Estimated by a model fitted to DFT

{"formula": "hexagonal Ti2GaC(0001) with a C15 HfMo2(100) overlayer", "xc": "ML-estimated r2SCAN+rVV10", "work of separation [J/m2]": 4.26}
{"formula": "monoclinic NbSb2(10-1) with a hexagonal Ru7B3(0001) overlayer", "xc": "ML-estimated r2SCAN+rVV10", "work of separation [J/m2]": 2.87}
{"formula": "I-42d SiO2(101) on P3121 GaPO4(0001)", "xc": "ML-estimated r2SCAN+rVV10", "work of separation [J/m2]": 2.92}
{"formula": "cubic PbSe(111) with a bcc W(100) overlayer", "xc": "ML-estimated r2SCAN+rVV10", "remark": "this method failed a lab check: work of separation", "work of separation [J/m2]": 2.68}
{"formula": "body-centered tetragonal In(110) with a TiSi2(001) (Fddd) overlayer", "xc": "ML-estimated r2SCAN+rVV10", "work of separation [J/m2]": 1.48}
{"formula": "P63/mmc Hf2S(0001) on C2/m TaAs2(20-1)", "xc": "ML-estimated r2SCAN+rVV10", "work of separation [J/m2]": 3.96}
{"formula": "wurtzite-stannite Cu2MgSiSe4(010) with an orthorhombic Ag3PS4(010) overlayer", "xc": "ML-estimated r2SCAN+rVV10", "work of separation [J/m2]": 0.66}
{"formula": "monoclinic LuNbO4(110) with a rhombohedral Ni3C(10-14) overlayer", "xc": "ML-estimated r2SCAN+rVV10", "remark": "this method failed a lab check: work of separation", "work of separation [J/m2]": 1.47}
{"formula": "Fm-3m Al(110) on Pa-3 CuS2(100)", "xc": "ML-estimated r2SCAN+rVV10", "work of separation [J/m2]": 1.62}
{"formula": "trirutile MgSb2O6(100) with a cubic HfN(100) overlayer", "xc": "ML-estimated r2SCAN+rVV10", "remark": "this method failed a lab check: work of separation", "work of separation [J/m2]": 3.53}
{"formula": "Ibam V6Si5(110) on I4/mcm KInTe2(100)", "xc": "ML-estimated r2SCAN+rVV10", "remark": "this method failed a lab check: work of separation", "work of separation [J/m2]": 1.45}
{"formula": "P42/mnm TiO2(110) on Fm-3m NaBr(110)", "xc": "ML-estimated r2SCAN+rVV10", "work of separation [J/m2]": 0.3}
{"formula": "P63/mmc Cd(10-11) on P4/mbm V3B2(100)", "xc": "ML-estimated r2SCAN+rVV10", "work of separation [J/m2]": 2.67}
{"formula": "cubic CoAl(100) with a cubic TaC(100) overlayer", "xc": "ML-estimated r2SCAN+rVV10", "work of separation [J/m2]": 4.29}
{"formula": "cubic LaRu2(110) with a monoclinic MoO2(10-1) overlayer", "xc": "ML-estimated r2SCAN+rVV10", "work of separation [J/m2]": 2.42}
{"formula": "L12 VIr3(100) with a hexagonal WN(10-10) overlayer", "xc": "ML-estimated r2SCAN+rVV10", "work of separation [J/m2]": 3.5}